Surrogate-model predictions

- monoclinic HfO2 [P21/c], W_Hf substitutional defect next to the Li_i defect: ML-estimated HSE06 (remark: shallow levels aren't counted) ε(+3/+2) − E_V 2.63 eV